These calculated values have been blurred a little, so none is exact.

The entry for vacancy-mediated F diffusion on the O sublattice in zircon-type hafnium orthosilicate (+3 charge state) (remark: The guest and the vacancy have formal charges of one sign, so they may repel, and be kept together only by the definition; The r2SCAN search in 324 sites also met a path whose top is at only about 1.7 eV) records the approximate r²SCAN energy barrier for three-dimensional migration as about 2.24 eV.
The entry for vacancy-mediated W diffusion on the Co sublattice in hcp cobalt records the approximate r²SCAN energy barrier for three-dimensional migration as 0.6 eV.
The Em in the (0 0 1) plane obtained with approximate r²SCAN for vacancy-mediated Cl diffusion on the O sublattice in wurtzite beryllia (+1 charge state) (remark: At the highest saddle the closed shell isn't the lowest electronic state) is about 5.4 eV.
Q: What is the approximate r²SCAN energy barrier for three-dimensional migration for interstitial N (N_i) diffusion in ZnTe (zinc telluride) (neutral, unpaired electrons: 1) (remark: The search reached its limit of time before it had tried every likely hop, so a lower path is likelier than usual)? A: about 0.91 eV.
The migration barrier Em in the [0 0 1] direction that approximate HSE06 assigns to Nb migration by the vacancy mechanism in ZrO2 (P21/c, monoclinic, on Zr's site, paired with a vacancy of Zr, charge -3) is about 3.0 eV.
What does approximate HSE06 give for the Em in the (0 0 1) plane of interstitial P (P_i) diffusion in hexagonal lanthana (+5 charge state) (remark: The lowest form's or the saddle's largest moves, in the smaller cell and then in HSE06, add up to over 0.8 Å, so HSE06's value is less sure)? about 2.95 eV.
As for Zr migration by the interstitial mechanism in InP (F-43m, zinc-blende, charge +4), the energy barrier for three-dimensional migration with approximate HSE06 comes out at 3.0 eV.
Using approximate r²SCAN, we find that the Em in the (0 0 1) plane for interstitial N (N_i) diffusion in bulk 2H-tungsten disulphide (-1 charge state) is about 3.03 eV.
The approximate r²SCAN functional places the energy barrier for three-dimensional migration for vacancy-mediated As diffusion on the P sublattice in InP (indium(III) phosphide) (+1 charge state) at 2.48 eV.
When interstitial vanadium diffusion in AlAs (aluminum arsenide) (neutral, unpaired electrons: 5) is treated with approximate r²SCAN, the energy barrier for three-dimensional migration is 0.7 eV.
This section concerns vacancy-mediated vanadium diffusion on the Ta sublattice in rocksalt tantalum monocarbide (remark: The lowest form has the vacancy as far from the guest as the definition allows, so they may repel, and be kept together only by the definition), whose energy barrier for three-dimensional migration in approximate r²SCAN is about 4.56 eV.
For interstitial H (H_i) diffusion in bulk 2H-molybdenum disulphide (-1 charge state), the Em in the (0 0 1) plane at the approximate r²SCAN level of theory is 0.1 eV.
Question: For interstitial N (N_i) diffusion in GaSb (gallium antimonide) (neutral, unpaired electrons: 1) (remark: The search reached its limit of time before it had tried every likely hop, so a lower path is likelier than usual; The final single points moved r2SCAN's barrier by +0.23 eV, so it depends on the k-points, or on which electronic state a run finds), what is the energy barrier for three-dimensional migration in approximate HSE06? Answer: about 0.60 eV.
Checked the approximate HSE06 energy barrier for three-dimensional migration for interstitial Ti (Ti_i) diffusion in 3C-silicon carbide (+4 charge state) and got 3.7 eV.
Approximate r²SCAN puts the energy barrier for three-dimensional migration for vacancy-mediated Mg diffusion on the In sublattice in bixbyite indium(III) oxide (-4 charge state) (remark: The guest and the vacancy have formal charges of one sign, so they may repel, and be kept together only by the definition) at 1.86 eV.
Modelling interstitial P (P_i) diffusion in hexagonal lanthana (+5 charge state) (remark: The lowest form's or the saddle's largest moves, in the smaller cell and then in HSE06, add up to over 0.8 Å, so HSE06's value is less sure) with approximate r²SCAN, one finds that the Em in the (0 0 1) plane is 2.8 eV.
